These calculated values have been blurred a little, so none is exact

Calculations on Si on Hf's site next to Y on Hf's site in monoclinic HfO2 [P21/c] with approximate hybrid DFT (HSE06) (remark: some electrons of Si_Hf–Y_Hf(-3) may be the host's own; some electrons of Si_Hf(-2) may be the host's own) yield a binding energy (positive if they attract) (Si_Hf(-2) + Y_Hf(-1) → Si_Hf–Y_Hf(-3)) of -0.14 eV. Calculations on As_{Si}-F_{i} in diamond cubic Si [Fd-3m] with approximate hybrid DFT (HSE06) yield a binding energy (positive if they attract) (Fermi level at mid-gap) of 0.33 eV.